Sc2Ge2BiTe8Pd2 in P-3m1, No. 164 by ML-r2SCAN+rVV10 → DOS at the Fermi level 0.322 per eV per atom
Ag3Rh2In in I41/acd by ML-r2SCAN meta-GGA → DOS at the Fermi level 0.461 per eV per atom
ScZrS2 in R3m, No. 160 by ML-r2SCAN meta-GGA → DOS at the Fermi level 0.628 per eV per atom
Mg3Zn4Al7 in C2/m by ML-r2SCAN meta-GGA → DOS at the Fermi level 0.296 per eV per atom
CoSbS2 in R-3m by ML-r2SCAN meta-GGA → DOS at the Fermi level 0.161 per eV per atom
Hf4Pd3Co in Pmm2, No. 25 by ML-r2SCAN meta-GGA → DOS at the Fermi level 0.603 per eV per atom
Po3NiO in Cmcm by ML-r2SCAN meta-GGA → DOS at the Fermi level 0.352 per eV per atom
Mg5V2Pb2 in Cm, No. 8 by ML-r2SCAN meta-GGA → DOS at the Fermi level 0.349 per eV per atom
Pd4TeSb3 in Imm2 by ML-r2SCAN meta-GGA → DOS at the Fermi level 0.443 per eV per atom
Cr4GaN2S in P-6m2, No. 187 by ML-r2SCAN meta-GGA → DOS at the Fermi level 0.298 per eV per atom
CaCo2Ag in P4/mmm by ML-r2SCAN meta-GGA → DOS at the Fermi level 0.477 per eV per atom
Y4SrAl5In in P-6m2, No. 187 by ML-r2SCAN meta-GGA → DOS at the Fermi level 0.598 per eV per atom
TlFeNpSe3 in Cmcm by ML-r2SCAN+rVV10 → DOS at the Fermi level 0.276 per eV per atom
SrPd2Sn in R-3m, No. 166 by ML-r2SCAN+rVV10 → DOS at the Fermi level 0.502 per eV per atom
Pt2AuGa2 in P4/mbm by ML-r2SCAN meta-GGA → DOS at the Fermi level 0.262 per eV per atom
Mn2Ga3Au5 in P21/c by ML-r2SCAN meta-GGA → DOS at the Fermi level 0.323 per eV per atom
La2Pt6P in C2/m by ML-r2SCAN meta-GGA → DOS at the Fermi level 0.380 per eV per atom
Sr2NbSb3Pd9Au7 in Cm, No. 8 by ML-r2SCAN meta-GGA → DOS at the Fermi level 0.374 per eV per atom
YTmMg3Os2 in C2/m, No. 12 by ML-r2SCAN meta-GGA → DOS at the Fermi level 0.533 per eV per atom
Al4Pd2Au3 in C2/m, No. 12 by ML-r2SCAN meta-GGA → DOS at the Fermi level 0.256 per eV per atom
Sc2HfZn3 in P4/mmm, No. 123 by ML-r2SCAN meta-GGA → DOS at the Fermi level 0.696 per eV per atom
YZrTiAl15Ni5 in P3m1, No. 156 by ML-r2SCAN meta-GGA → DOS at the Fermi level 0.336 per eV per atom
La2Ag2Al in P-3m1, No. 164 by ML-r2SCAN meta-GGA → DOS at the Fermi level 0.77 per eV per atom
Zr5SbS10 in P-1 by ML-r2SCAN meta-GGA → DOS at the Fermi level 0.330 per eV per atom